Estimated by a model fitted to DFT

surrogate HSE06 run on 3C-SiC (space group F-43m), F_i interstitial beside Bi on the C site finished: binding energy of the neutral pair = 3.24 eV
ML-predicted HSE06 run on rock-salt MgO, Al on Mg's site next to P on O's site finished: complex binding energy, Al_Mg(+1) + P_O(+5) → Al_Mg–P_O(+6) = -1.24 eV
ML-estimated HSE06 run on germanium, nearest-neighbor pair of sodium substituting for germanium and substitutional indium on the germanium sublattice finished: complex binding energy for total charge 0 = 1.08 eV
estimated HSE06 run on hexagonal La2O3, single Ni interstitial paired with Hf on the La sublattice at nearest-neighbour distance finished: binding energy (positive if they attract) (Hf_La(+1) + Ni_i(+1) → Hf_La–Ni_i(+2)) = 0.32 eV